ML-r2SCAN+U gives a neutral Mn-site vacancy in copper manganese oxide (Cu3MnO4) (space group P-43m) (manganese-rich environment) a formation enthalpy of 4.9 eV.
ML-DD-RSH-CAM gives O vacancy in Mg2V2O7 (space group P21/c) (remark: further charges may be stable) an E(+/0) - E_VBM of 5.1 eV.
ML-r²SCAN gives zinc aluminum germanide (ZnAlGe2) (space group P42/mnm) a formation energy of 0.1 eV atom⁻¹.
ML-r2SCAN+rVV10 with HSE06 band edges predicts that monolayer MoTe2 on Sn(100) (remark: this method failed a lab check) has a Schottky barrier Φn of 0.6 eV.